formula  symmetry  system  functional  ΔM_tot per vacancy [μ_B]
Al1 B2 Ga1 O3 Te3  P4/mmm, #123  neutral point defect V_O  ML-r2SCAN  0.003
Al1 Co2 Mn2 Rh1 Sn2  R3m, #160  neutral point defect V_Co  ML-r2SCAN  -1.734
Pb5 S4 Te1  R-3m, #166  neutral point defect V_Pb  ML-r2SCAN+rVV10  0.004
Ag1 Be2 In1 Te4  I-42m, #121  neutral point defect V_Ag  ML-r2SCAN+rVV10  0.000